Machine-learning estimates for known or invented materials

Within ML-r2SCAN+rVV10, KSb₄O₆I [No. 191] is found to have an electron effective mass along [001] of 1.34 mₑ.
Within ML-r²SCAN, ordered Ca₀.₂Ba₀.₈O [No. 156] is found to have an electron effective mass along [001] of 0.97 mₑ.
Within ML-r²SCAN, the calcium yttrium indium oxide CaYIn₃O₇ [No. 35] is found to have an electron effective mass along [001] of 0.35 mₑ.
K₂NaScSe₂S₂O₁₃ [No. 2] was studied in ML-r²SCAN, where its electron effective mass along [001] equals 4.2 mₑ.
Within ML-r2SCAN+rVV10, ordered KSb₁.₅As₁.₅ [No. 58] is found to have an electron effective mass along [001] of 0.35 mₑ.
CaZn(SO₄)₂ [No. 2] was studied in ML-r²SCAN, where its electron effective mass along [001] equals 0.54 mₑ.
Within ML-r2SCAN+rVV10, the thallium zinc titanium telluride Tl₂Zn₂TiTe₄ [No. 21] is found to have an electron effective mass along [001] of 0.88 mₑ.
FrRbPtBrCl₅ [No. 10] was studied in ML-r2SCAN+rVV10, where its electron effective mass along [001] equals 0.84 mₑ.
Within ML-r2SCAN+U, CaNiO3 [P-1] is found to have an electron effective mass along [001] of 3.6 mₑ.
C4H10Cl2N10Zn [C2/c] was studied in ML-r2SCAN+rVV10, where its electron effective mass along [001] equals 4.8 mₑ.
the lithium uranium fluoride Li₂UF₆ [No. 162] was studied in ML-r2SCAN+U, where its electron effective mass along [001] equals 34 mₑ.
Zn₅O₄(OH)₂ [No. 3] was studied in ML-r2SCAN+rVV10, where its electron effective mass along [001] equals 0.33 mₑ.